Estimated by a model fitted to DFT

Crystal & Symmetry & System & Theory & Result \\
\hline
polar orthorhombic HfO2 & - & Li_Hf-V_Hf pair & estimated HSE06 & binding energy (attraction positive) for Li_Hf(-1) + v_Hf(-1) → Li_Hf–v_Hf(-2) 1.41 eV \\
silicon & - & 1NN complex of one Co atom in an interstitial position with one Fe atom in an interstitial position & estimated HSE06 & binding energy, neutral complex from neutral partners 0.34 eV \\
bixbyite In2O3 & Ia-3 & Br at an O site paired with a F interstitial & ML-HSE06 & neutral complex dissociation energy 2.3 eV \\
rutile SnO2 & - & substitutional Te on the O site and substitutional Sb on the Sn site side by side & estimated HSE06 & binding energy (positive if they attract) (Sb_Sn(+1) + Te_O(0) → Sb_Sn–Te_O(+1)) 0.11 eV \\